Approximate values: calculated results with some random noise added.

The approximate DFT (r2SCAN) three-dimensional diffusion barrier (upper limit) for diffusion of interstitial Na in yttrium aluminum oxide Y<sub>3</sub>Al<sub>5</sub>O<sub>12</sub> (No. 230, garnet, 1+ charge state) is 0.77 eV.
In this work, the migration barrier for 3D percolation for diffusion of interstitial Ar in gallium arsenide GaAs (No. 216, zinc-blende, neutral charge state) at the approximate DFT (r2SCAN) level is about 0.9 eV.
Approximate DFT (r2SCAN) predicts the lowest calculated energy vs. the NN pair (charge 0, separation 5.45 Å) for the (Hf<sub>La</sub> + Sr<sub>La</sub>) complex in hexagonal La<sub>2</sub>O<sub>3</sub> to be about 0.13 eV.
Using approximate r²SCAN with HSE06 band edges, we find that the Schottky barrier to the valence band for ZnO(0001) covered by Au<sub>2</sub>Pb (remark: this method failed its lab check) is 2.79 eV.
With the approximate DFT (r2SCAN) functional, the (0/+) level relative to the valence band maximum for N on O's site next to a vacancy of O in HfZrO4 (Pc, an ordered alloy) (remark: a level of N_O–v_O may be missing) works out to 3.14 eV.
Q: What is the approximate DFT (r2SCAN) metastable (2−/−) level relative to the valence band maximum for Ba on Hf's site next to Ca on Hf's site in monoclinic HfO2 (P21/c) (remark: the host may rearrange around Ba_Hf–Ca_Hf(-2))? A: 0.32 eV.
Next is arsenic replacing silicon at site 2 (surrounded by 2 Mo and 3 Si) in atomic plane 1 of sample 1 of an amorphous Mo<sub>0.33</sub>Si<sub>0.67</sub> contact on silicon, where approximate HSE06 + spin-orbit coupling puts the change in n-type Schottky barrier height at about 0.15 eV.
Checked the approximate r²SCAN+rVV10 with HSE06 band edges conduction band discontinuity ΔE<sub>c</sub> (positive if higher in the film) for a LaRhO<sub>3</sub>(001)/orthorhombic SrZrO<sub>3</sub>(001) heterostructure and got -1.48 eV.
The binding energy of the complex (positive means attraction) for E<sub>F</sub> at midgap for the (Hf<sub>Si</sub> + V<sub>Si</sub>) complex in beta-Si<sub>3</sub>N<sub>4</sub> (No. 176) (remark: Hf_Si–v_Si(-4) may not be converged; Hf_Si–v_Si can rearrange into a lower defect; v_Si can rearrange into a lower defect), according to approximate hybrid DFT (HSE06), is about 1.8 eV.
We report the approximate PBE0 binding energy of the complex (positive means attraction) for Ge<sub>Al</sub><sup>+</sup> + V<sub>Al</sub><sup>3-</sup> ⇌ (Ge<sub>Al</sub>-V<sub>Al</sub>)<sup>2-</sup> for the (Ge<sub>Al</sub> + V<sub>Al</sub>) complex in α-Al<sub>2</sub>O<sub>3</sub> (remark: Ge_Al–v_Al can rearrange into a lower defect; v_Al can rearrange into a lower defect) as 1.80 eV.
Approximate DFT (r2SCAN) puts the E<sub>seg</sub> (from bulk Si) for Cl as an interstitial at the interface of Ge on Si(110) (1.59×10¹⁴ per cm²) (remark: another sort of site lies lower) at about -0.10 eV.
Note that the approximate hybrid DFT (HSE06) binding energy of the complex (positive means attraction) for E<sub>F</sub> at the CBM for C on O's site next to Sc on Zr's site in monoclinic ZrO2 (P21/c) is about -0.65 eV.
At the approximate hybrid DFT (HSE06) level, the (2−/0) level's depth below the conduction band minimum for Sr on Hf's site next to Sr on Hf's site in monoclinic HfO2 (P21/c) (remark: the host may rearrange around Sr_Hf–Sr_Hf(0); the host may rearrange around Sr_Hf–Sr_Hf(-2)) is about 4.07 eV.
For N migration by the vacancy mechanism in InGaAs2 (P-4m2, ordered zinc-blende, on As's site, paired with a vacancy of As, charge +1), we find the approximate hybrid DFT (HSE06) energy at the top of the highest solute-atom jump to be 2.20 eV.
